Estimates, from a fitted model

For each compound: ML-estimated static dielectric constant; ML-estimated band gap [eV]; ML-estimated shear modulus [GPa]
Li3Al2As3O12 (No. 33) = 9 5.67 59
Cs2H6PtO6 = 7.1 2.84 12.3
Sr4NdB3O10 = 11 5.77 38.4
Rb0.3K0.7TaO3 = 460 3.57 110
TaErGeO6 = 19 4.42 80
Ba2La0.8Ce0.018Eu0.2NbO6.04 = 45 3.31 50.1
CaAgF3 (No. 221) = 10 5.17 26.3
Nd2MoO6 = 16 3.36 48.1
TcAuBr3Cl4 = 6.4 1.67 5.7
KYb(TeO4)2 (No. 15) = 11 3.51 40.9
KBaCl3 = 7.4 7.56 10.1
Ba8Re2Cr3O24 = 12 1.86 24.3
MnO1.608S0.402H0.02 = 10 4.00 34.6
Ba4YNbSnO10 = 23 3.90 58
Na2SrNb2O7 = 42 3.44 59
Pb0.5Sn0.5Se = 180 0.23 24.9